# Learned estimates of DFT results for materials that may not exist (not first-principles results)

Calculations on the (12-1) surface of Y2Zn2TaN5 (P1) with ML-r2SCAN meta-GGA yield an ionization energy of 4.00 eV.